Output of a DFT surrogate for real and hypothetical materials (not simulated directly)

Be1 Ni1 Si1(100) (#131) was studied in ML-RPBE, where its adsorption energy of atomic carbon at the GGA-RPBE level equals 2.88 eV.

Within ML-r²SCAN, Be1 Li3 Na3 S4(10-10) (#186) is found to have an oxygen adsorption energy calculated with the r²SCAN functional of 1.04 eV.

The (01-12) surface of Y2IrZn16 (R3m) was studied in ML-RPBE, where its OH adsorption energy (RPBE) equals -1.19 eV.

Within an ML model of the study of adsorption in HSE06 (starting from r²SCAN's structures), nickel monophosphide(201) (#61) is found to have an E_ads of CO (HSE06) of -0.82 eV.

Within ML-RPBE, the (001) surface of NiPt3Zn4 (I4/mmm) is found to have an adsorption energy of atomic carbon at the GGA-RPBE level of 3.33 eV.

As1 Bi4 Co3 Cr1 Ti12(100) (#62) was studied in ML-RPBE, where its OOH adsorption energy (RPBE) equals 1.85 eV.

Mo2 N6 Nb5 Pd2(0001) (#156) was studied in an ML model of the study of adsorption in HSE06+D4 (starting from r²SCAN+rVV10's structures), where its C adsorption energy (HSE06+D4) equals 3.26 eV.

The (01-11) surface of CsAg2Te2 (P-3m1) was studied in ML-r²SCAN, where its COOH adsorption energy (r2SCAN) equals -0.36 eV.

Within ML-r²SCAN, magnesium stannide(001) (#139) is found to have a CO adsorption energy (r2SCAN) of -0.44 eV.

Within an ML model of the study of adsorption in HSE06+D4 (starting from r²SCAN's structures), Cd1 Mo1 Te2(10-14) (#166) is found to have an O adsorption energy (HSE06+D4) of 0.91 eV.

Within ML-r²SCAN, the (100) surface of Ag2HgSnSe4 (I-4) is found to have a fluorine adsorption energy calculated with the r²SCAN functional of 0.31 eV.

Ga3 Li1 Lu14 S12(301) (#8) was studied in ML-RPBE, where its adsorption energy of atomic hydrogen at the GGA-RPBE level equals -0.19 eV.

iron(III) antimonate(010) (#65) was studied in an ML model of the study of adsorption in HSE06 (starting from r²SCAN's structures), where its HSE06-calculated fluorine adsorption energy ΔE_F equals 2.10 eV.

C2 Ca1 O6 Sn1(20-1) (#4) was studied in an ML model of the study of adsorption in HSE06+D4 (starting from r²SCAN's structures), where its H adsorption energy (HSE06+D4) equals 1.13 eV.

Within ML-RPBE, Co1 Mn1 Ti2(111) (#225) is found to have an adsorption energy of atomic nitrogen at the GGA-RPBE level of -2.20 eV.

Within ML-RPBE, the (0001) surface of Ge5Bi6 (R-3m) is found to have an adsorption energy of atomic nitrogen at the GGA-RPBE level of 1.62 eV.

Within an ML model of the study of adsorption in HSE06+D4 (starting from r²SCAN's structures), Ge1 Ni2 Pt1(110) (#225) is found to have an energy of adsorption of CO from the D4-corrected HSE06 hybrid functional of -1.98 eV.

Within ML-r²SCAN, Hf1 Pd3(110) (#63) is found to have an OH adsorption energy (r2SCAN) of -1.33 eV.

Within ML-r²SCAN, Ba1 Rh3 Si2(001) (#12) is found to have an oxygen adsorption energy calculated with the r²SCAN functional of -0.79 eV.

Mo1 Nb2 Zr1(100) (#71) was studied in ML-r²SCAN, where its NH3 adsorption energy (r2SCAN) equals -1.12 eV.

Within an ML model of the study of adsorption in HSE06+D4 (starting from r²SCAN+rVV10's structures), the (001) surface of NbSb2 (I4/mmm) is found to have a S adsorption energy (HSE06+D4) of -1.04 eV.

The (111) surface of VMn3Rh4 (P4/mmm) was studied in an ML model of the study of adsorption in HSE06 (starting from r²SCAN+rVV10's structures), where its HSE06-calculated sulfur adsorption energy ΔE_S equals -2.57 eV.

Within ML-RPBE, the (010) surface of LiCd2InSb4 (Pc) is found to have an adsorption energy of atomic sulfur at the GGA-RPBE level of -0.20 eV.

Al1 Be1 Hf2 Si4 Ti1(102) (#38) was studied in ML-RPBE, where its adsorption energy of atomic oxygen at the GGA-RPBE level equals -1.95 eV.